Surrogate-model predictions

crystal  symmetry  system  theory  remark  trap depth E_c − E_t (0/−) [eV]
wurtzite GaN  P63mc  Y on Ga's site next to a vacancy of N  surrogate HSE06  shallow levels aren't counted  0.1